ML estimates for materials that may not exist (not simulated directly).

With ML-r²SCAN, we obtain for AuTa on HfSiO4 (remark: a learned potential made the glass) an unrelaxed work of separation of 0.60 J/m2. Calculations on crystalline TaVN2 on SiO2 with ML-r²SCAN (remark: a learned potential made the glass) yield an unrelaxed work of separation of 1.15 J/m2. With ML-r²SCAN, we obtain for Tl3W on amorphous HfO2 (remark: a learned potential made the glass) an unrelaxed work of separation of 0.44 J/m2. Calculations on ScZn on HfO2, with 7 interfacial O atoms per nm² with ML-r²SCAN (remark: a learned potential made the glass) yield an unrelaxed work of separation of 3.82 J/m2. Calculations on crystalline Sr3TaN4 on Al2O3 with ML-r²SCAN (remark: a learned potential made the glass) yield an unrelaxed work of separation of 2.52 J/m2. Calculations on crystalline MgNb on amorphous ZrO2 with ML-r²SCAN (remark: a learned potential made the glass) yield an unrelaxed work of separation of 2.91 J/m2. With ML-r²SCAN, we obtain for Au3Zr on Al2O3 (remark: a learned potential made the glass) an unrelaxed work of separation of 1.37 J/m2. With ML-r²SCAN, we obtain for largely disordered La3Cr on HfSiO4, with 7 interfacial O atoms per nm² (remark: a learned potential made the glass) an unrelaxed work of separation of 2.74 J/m2. Calculations on Ti3Ni on HfO2 with ML-r²SCAN (remark: a learned potential made the glass) yield an unrelaxed work of separation of 3.81 J/m2. With ML-r²SCAN, we obtain for MoRu3 on HfO2 (remark: a learned potential made the glass) an unrelaxed work of separation of 2.20 J/m2. With ML-r²SCAN, we obtain for crystalline PtTa on Al2O3 (remark: a learned potential made the glass) an unrelaxed work of separation of 3.06 J/m2. Calculations on largely disordered Hf3Ba on amorphous Al2O3 with ML-r²SCAN (remark: a learned potential made the glass) yield an unrelaxed work of separation of 3.64 J/m2.